Machine-learning estimates, not calculations

Within ML-estimated DFT (r2SCAN), interstitial oxygen diffusion in 4H-silicon carbide [#186] (+2 charge state) is found to have a migration barrier of 2.94 eV.